{"compound": "Zn4In2Ga9Co9", "space_group": "Ibam", "method": "ML-r2SCAN meta-GGA", "bulk modulus [GPa]": 116}
{"compound": "Rb2CdOF2", "space_group": "Immm", "method": "ML-r2SCAN+rVV10", "bulk modulus [GPa]": 47.7}
{"compound": "VCoNi2", "space_group": "Amm2", "method": "ML-r2SCAN meta-GGA", "bulk modulus [GPa]": 220}
{"compound": "Rh11TeO18", "space_group": "P-3", "method": "ML-r2SCAN+U", "bulk modulus [GPa]": 225}